Surrogate-model predictions

crystal & symmetry & case & theory & result \\
\hline
monoclinic HfO2 & P21/c & Cd on Hf's site next to Lu on Hf's site & surrogate HSE06 & binding energy of the complex (Cd$_{\mathrm{Hf}}$ (q = -2) + Lu$_{\mathrm{Hf}}$ (q = -1) ⇌ (Cd$_{\mathrm{Hf}}$–Lu$_{\mathrm{Hf}}$) (q = -3), > 0 is attractive) -0.33 eV \\
4H-silicon carbide & #186 & defect pair of a Ga dopant on a C site and a Be dopant on a Si site & ML-predicted HSE06 & binding energy of the complex (Be$_{\mathrm{Si}}$ (q = -1) + Ga$_{\mathrm{C}}$ (q = 0) ⇌ (Be$_{\mathrm{Si}}$–Ga$_{\mathrm{C}}$) (q = -1), > 0 is attractive) 2.12 eV \\
m-zirconium dioxide & - & defect pair of an interstitial H atom and an In dopant on a Zr site & ML-HSE06 & binding energy of the complex (E$_{F}$ at midgap, > 0 is attractive) 0.46 eV \\